Machine-learning estimates (not simulated directly)

NaGeO(PO4) in No. 33
functional: ML-r2SCAN+SOC
r2SCAN gap with the coupling: 4.34 eV

CsScTe2 in No. 166
functional: ML-r2SCAN+SOC
r2SCAN gap with the coupling: 0.77 eV

strontium fluorosilicate in No. 166
functional: ML-r2SCAN+SOC
r2SCAN gap with the coupling: 8.28 eV

SrPSe3 in No. 1
functional: ML-r2SCAN+SOC
r2SCAN gap with the coupling: 2.24 eV

FeB3O6 in No. 72
functional: ML-r2SCAN+SOC
r2SCAN gap with the coupling: 2.08 eV

MgZn3S4 in No. 143
functional: ML-r2SCAN+SOC
r2SCAN gap with the coupling: 2.99 eV

vanadyl trifluoride in No. 19
functional: ML-r2SCAN+SOC
r2SCAN gap with the coupling: 3.40 eV

Cd2TiO3F2 in No. 129
functional: ML-r2SCAN+SOC
r2SCAN gap with the coupling: 2.51 eV

Y2PSeS2 in C2/m
functional: ML-r2SCAN+SOC
r2SCAN gap with the coupling: 0.93 eV

Cs8Rb2LuAl2SbCl24 in No. 12
functional: ML-r2SCAN+SOC
r2SCAN gap with the coupling: 1.59 eV

Sr10Mg5W2Cr3O30 in No. 12
functional: ML-r2SCAN+SOC
r2SCAN gap with the coupling: 0.62 eV

Cs3Ge2Cl7 in I4/mmm
functional: ML-r2SCAN+SOC
r2SCAN gap with the coupling: 1.31 eV

C16H8F8Cl4Se2 in P-1
functional: ML-r2SCAN+SOC
r2SCAN gap with the coupling: 2.92 eV

AgGaOS in No. 9
functional: ML-r2SCAN+SOC
r2SCAN gap with the coupling: 1.16 eV

TiCd2Sn10O24 in C2
functional: ML-r2SCAN+SOC
r2SCAN gap with the coupling: 2.15 eV

K3Sr3AlP4 in No. 15
functional: ML-r2SCAN+SOC
r2SCAN gap with the coupling: 1.39 eV

Mg2CdCl6 in No. 2
functional: ML-r2SCAN+SOC
r2SCAN gap with the coupling: 4.87 eV

TlIn3Te5 in No. 155
functional: ML-r2SCAN+SOC
r2SCAN gap with the coupling: 1.24 eV

YMg2Cr3S8 in No. 166
functional: ML-r2SCAN+SOC
r2SCAN gap with the coupling: 1.77 eV

RaMg2Se3 in Immm
functional: ML-r2SCAN+SOC
r2SCAN gap with the coupling: 2.16 eV

Rb2La2CeS6 in No. 12
functional: ML-r2SCAN+SOC
r2SCAN gap with the coupling: 1.42 eV

Ga2OSeF2 in No. 176
functional: ML-r2SCAN+SOC
r2SCAN gap with the coupling: 3.01 eV

Rb2SiO2S in No. 2
functional: ML-r2SCAN+SOC
r2SCAN gap with the coupling: 4.03 eV

C15H10O2Se in No. 2
functional: ML-r2SCAN+SOC
r2SCAN gap with the coupling: 2.76 eV